# ML estimates for materials that may not exist (not simulated directly)

Calculations on orthorhombic Sr2In2Ni2TeO11 in Pnnm with ML-r2SCAN+U yield a m_h of 5 m0.
Calculations on rhombohedral Ga2Al2SnO8 in R-3 with ML-DFT-r2SCAN yield a m_h of 4 m0.
Calculations on Rb2CeYS4 in P2/m with ML-r2SCAN+rVV10 yield a m_h of 40 m0.
With ML-r2SCAN+rVV10, we obtain for tetragonal Te2Se2SO4 in I4/mmm a m_h of 0.4 m0.
Calculations on GdLu3S6 in P-1 with ML-DFT-r2SCAN yield a m_h of 0.8 m0.
With ML-DFT-r2SCAN, we obtain for triclinic FeRuO4·H2O in P-1 a m_h of 4 m0.
With ML-r2SCAN+rVV10, we obtain for rhombohedral CsLuS2 in R-3m a m_h of 0.9 m0.
With ML-DFT-r2SCAN, we obtain for Mg5(AlO3)3F in P21/m a m_h of 3.1 m0.
With ML-DFT-r2SCAN, we obtain for orthorhombic HfW2O8 in Pmn21 a m_h of 4 m0.
With ML-DFT-r2SCAN, we obtain for trigonal BAs3N in P312 a m_h of 0.4 m0.
With ML-r2SCAN+U, we obtain for orthorhombic Fe2Mo2O9 in Cmc21 a m_h of 11 m0.
Calculations on triclinic Ca2MnNbO6 in P1 with ML-r2SCAN+U yield a m_h of 1.8 m0.